# Output of a DFT surrogate for real and hypothetical materials

Within ML-r2SCAN+rVV10, the (10-2) surface of Li3PaTe4 (space group P2/c) (from the bulk band edges) is found to have a valence band maximum below the vacuum level of 5.3 eV. Within ML-r2SCAN meta-GGA, Y4ScAlFe2Ni2 (space group Immm) is found to have a plasma energy of 2.1 eV. Within ML-r2SCAN meta-GGA, Zn2(SeO3)F2 (space group Pnma) is found to have a formation enthalpy of -1.7 eV atom⁻¹. Ca2Al2O5(120) surface (space group Pbam) (from the bulk band edges) was studied in ML-HSE06 hybrid DFT, where its valence band maximum below the vacuum level equals 5.7 eV. Ge on N's site in Ba2MgC6O6N6 (space group R-3) was studied in ML-HSE06 hybrid DFT (remark: further charges may be stable), where its charge-state transition level (0/1−) referenced to the VBM equals 3.3 eV. an amorphous SiO2/HfO2 stack with an oxide layer whose cations are 75% vanadium and 25% lutetium was studied in ML-r2SCAN meta-GGA (remark: a learned potential made the glass; this method failed a lab check; the HfO2 is largely crystalline), where its ΔVth equals -0.15 V. Ba3Nb2CoO9 (space group P4mm) was studied in ML-r2SCAN+U, where its valence-band hole effective mass equals 4 m₀. Within ML-r2SCAN+rVV10 with HSE06 band edges, As(01-12)/monolayer GaSe (remark: this method failed a lab check) is found to have a Schottky barrier Φn of 1.1 eV. a-Zr0.54Ti0.46O2 was studied in ML-r2SCAN with HSE06's shift (remark: a learned potential made the glass; this method failed a lab check), where its estimated Tauc band gap equals 4.2 eV. Ti2Pt2GaBi(110) surface (space group I-42d) (from the bulk band edges) was studied in ML-r2SCAN meta-GGA, where its valence band maximum below the vacuum level equals 4.5 eV. Within ML-r2SCAN+rVV10, Sr4BiAsO (space group Cmcm) is found to have a G of 31 GPa. The (10-10) surface of MnBr2 (space group P-3m1) (from the bulk band edges) was studied in ML-HSE06 hybrid DFT, where its valence band maximum below the vacuum level equals 7.7 eV. C13H9BrO4 (space group P21) was studied in ML-r2SCAN+rVV10, where its valence-band hole effective mass equals 8 m₀. Within ML-r2SCAN meta-GGA, BaLa5Zn4Ga4Rh (space group Cmmm) is found to have a bulk modulus of 52 GPa. Within ML-r2SCAN meta-GGA, PrMo2Tl2B (space group P4/mmm) is found to have a G of 57 GPa. a-HfZrOxNy (Hf:Zr = 70:30, O:N = 74:26) was studied in ML-r2SCAN+rVV10 (remark: a learned potential made the glass), where its Young modulus equals 157 GPa.